In place of calculations or measurements, all entries below give a machine-learned model's estimate of what the named method would yield. Some random noise has been added.

For the amorphous Nb2O5/Si(001) heterointerface hosting Bi occupying one Si site (remark: an idealized interface; a learned potential made the glass), the best-site segregation energy expected from ML-estimated r2SCAN is about -0.30 eV.
Result for S on a host lattice site at an interface site in the NiSi2/Si(110) stack (remark: an idealized interface), ML-estimated r2SCAN level, interfacial dopant segregation energy: -1.5 eV.
System: a pair of adjacent defects in Ge comprising one Ca atom in place of a host Ge atom and Ga at a site normally held by Ge (remark: all defects neutral); functional: ML-estimated HSE06; defect-pair binding energy: 0.5 eV.
In ML-estimated HSE06, the association energy (energy released on pairing, with all species neutral) associated with the first-neighbour pair formed by N substituting for Ge and the Mn interstitial in Ge (Fd-3m) is 3.25 eV.
According to ML-estimated HSE06, the defect-defect binding energy for SiGe, ordered as zinc blende (the real alloy is random) with a single vanadium atom replacing Ge sitting right next to H at an interstitial site (remark: all defects neutral) equals about 1.8 eV.
Evaluating the relaxed separation work (lower of the values for leaving the impurity on the film or on the substrate) for a layer of Ir(001) on a substrate of Ta2O5(110) (B-type pentoxide structure) with Ti at a coverage of 0.90 ML sandwiched between them (remark: this method failed a lab check: a work of adhesion's change between two substrates) with ML-estimated r2SCAN+rVV10 gives about 3.1 J/m².
With the ML-estimated r2SCAN functional, the bulk-to-interface transfer energy (dopant energy at the best interface site minus that in the semiconductor) for vanadium at an interstitial site at the plane of contact between Yb (fcc) and Ge(110) (remark: an idealized interface) works out to about -2.77 eV.
Checked the ML-estimated HSE06 pair binding energy for substitutional Ca on the Mg site immediately neighbouring the H interstitial in MgO (Fm-3m) (remark: all defects neutral) and got about 1.15 eV.
The short answer is that the ML-estimated r2SCAN segregation energy (final minus initial energy as the dopant leaves the semiconductor interior for the best interface site) for an interface between amorphous Sc0.9Al0.1O1.5 and Si(001) containing one H atom in an interstitial position (remark: an idealized interface; a learned potential made the glass) is -0.4 eV.
For N substituting for Si at the interface that Si(001) forms with Ta2Co (remark: an idealized interface), the interfacial dopant segregation energy expected from ML-estimated r2SCAN is -2.9 eV.
Our ML-estimated HSE06 estimate of the neutral-pair binding energy (positive when the pair is more stable than its separate neutral parts) for Cu substituting for Ga in the first coordination shell of Br substituting for N in wurtzite GaN is about 4.5 eV.
